Estimates, from a fitted model

Columns: ML-estimated Young's modulus [GPa]; ML-estimated fusion temperature [kelvins]
MgSrSi 79 1475
Fe$_{0.9}$Ni$_{0.1}$ 182 1644
K$_{2}$CdTe$_{2}$ 21.0 995
Na6Pb0.8Ru0.2O5 74 1126
Si$_{0.9}$Ge$_{0.1}$C$_{1.017}$B$_{0.015}$ 416 2473
Sc3Ge6Fe2 153 1338
Hf$_{3}$Ti$_{5}$CN$_{3}$ 287 2476
Dy3Ge3Pd2 (Cmcm) 135 1843